Estimated by a model fitted to DFT

hexagonal Hf(10-11) on a rhombohedral PtCoO2(01-12) substrate was studied in ML-estimated r2SCAN+rVV10, where its work per unit area to separate the interface into two free surfaces equals 4.68 J m⁻².

Within ML-estimated r2SCAN+rVV10, the Au(111)/HfO2(210) (polar orthorhombic hafnia type) interface (remark: this method failed a lab check: a work of adhesion's change between two substrates) is found to have a reversible work per unit area to separate the interface into two free surfaces of 0.88 J m⁻².

cubic Si(110) on a rhombohedral TeO3(01-12) substrate was studied in ML-estimated r2SCAN+rVV10, where its work per unit area to separate the interface into two free surfaces equals 4.64 J m⁻².

cubic Mo(110) on a tetragonal Ca2ZnN2(110) substrate was studied in ML-estimated r2SCAN+rVV10 (remark: this method failed a lab check: work of separation), where its work per unit area to separate the interface into two free surfaces equals 2.81 J m⁻².